| Formula | Space group | Theory | Estimated energy band gap [eV] |
|---|---|---|---|
| Ba2SrMgSn6Te8O2 | C2/c | ML-HSE06 | 1.14 |
| C20H30Cl2O2P2Pt | P-1 | ML-HSE06 | 4.23 |
| CsF | #221 | ML-HSE06 | 7.86 |
| W₃MoTe₁₂O₄₈ | #2 | ML-HSE06 | 2.97 |
| Th3N4 | Pnma | ML-DD-r²SCANH with spin-orbit coupling | 2.30 |
| Cs₃AgMn₂Br₉ | #1 | ML-HSE06 | 0.03 |
| Zr₆MoAu | #139 | ML-HSE06 | 0.00 |
| LiTiBiRuO₆ | #33 | ML-HSEsol | 1.85 |
| Sc4CdHgTeSe7 | P-3m1 | ML-HSE06 | 0.73 |
| Na₂ZnCl₄ | #9 | ML-HSE06 | 5.87 |
| Ca₅Ga₆O₁₄ | #36 | ML-HSE06 | 4.83 |
| Li2SrCrRe2B6P12 | P31m | ML-HSE06 | 0.85 |
| YOsMo | #12 | ML-HSE06 | 0.00 |
| BaCaY₂F₁₀ | #139 | ML-HSE06 | 9.28 |
| S₂H₄Cs₂N₂O₅ | #14 | ML-HSE06 | 6.89 |
| PbIn₃Co₈Te₁₂ | #1 | ML-DD-RSH-CAM with spin-orbit coupling | 0.95 |